Machine-learning estimates for possibly hypothetical materials (not calculations)

* Y6W5 [C2/m, #12]: ML-DFT (r2SCAN) plasma energy in r2SCAN 2.31 eV
* bilayer ReO(OAs): ML-r²SCAN+rVV10 (remark: this method failed a lab check) work of separation 0.413 J/m²
* InAl3Bi4 [I-42m]: ML-DFT (r2SCAN) shear modulus 23.3 GPa
* amorphous strontium tantalum titanium oxide (Ta/(Sr+Ta+Ti) = 0.42, Ti/(Sr+Ta+Ti) = 0.14): ML-r²SCAN+rVV10 (remark: a learned potential made the glass) density 5.99 g/cm³
* C14H17N3 [P-31m, #162]: ML-hybrid DFT (HSE06) predicted band gap 3.91 eV
* a-SiO2/(Po,Pr)O_x/a-HfO2 (Po:Pr = 50:50 in the interlayer): ML-DFT (r2SCAN) (remark: a learned potential made the glass; this method failed a lab check; the HfO2 is largely crystalline) threshold shift -0.793 V
* amorphous germanium magnesium indium oxide (Mg/(Ge+Mg+In) = 0.33, In/(Ge+Mg+In) = 0.33): ML-r²SCAN+rVV10 (remark: a learned potential made the glass) Young's modulus 102 GPa
* SrCO3 [R-3c, #167], La_Sr: ML-r²SCAN with HSE06 band edges (remark: further charges may be stable) transition level above valence band (+1/0) 5.33 eV
* Rh4SbTe3 [P6_3/mmc, #194]: ML-r²SCAN, quasi-harmonic to first order mean linear thermal expansion at 300 K by r2SCAN 12.5 10⁻⁶/K
* MgGa2S4 [R-3m, #166]: ML-r²SCAN+rVV10 hole mass 2.26 m_e
* two-layer TaSe2: ML-r²SCAN+rVV10 (remark: this method failed a lab check) work of separation 0.359 J/m²
* crystalline Mo3IrN4/Al2O3 interface: ML-DFT (r2SCAN) (remark: a learned potential made the glass) unrelaxed work of separation 1.62 J/m²